# Values estimated by a neural network for possibly hypothetical materials

crystal  symmetry  functional  K/G
Zr3S2  P63/mmc  ML-r²SCAN  1.79
Nb1 Rh5 Sr4  P4/mmm  ML-r²SCAN  2.48
Ba1 Y5 Zn2  P4/mmm  ML-r²SCAN  1.56
Ca2 Fe2 Ge2 Ir1 Ru2  P4mm  ML-r²SCAN  2.04
Ti8Ga4CO3  P-3m1  ML-r²SCAN  1.64
B2 Nb2 V1  C2/c  ML-r²SCAN  1.44
BaSrAl4  Immm  ML-r²SCAN  1.32
Ca8 Cu4 Sc1  C2/m  ML-r²SCAN  2.20
CaPbF6  P-31c  ML-r²SCAN  1.33
Ir2 Mg1 Zr1  P4/mmm  ML-r²SCAN  2.28
Ag1 Ca1 N1  C2/m  ML-r2SCAN+rVV10  2.40
NbCuSn  P63mc  ML-r²SCAN  2.02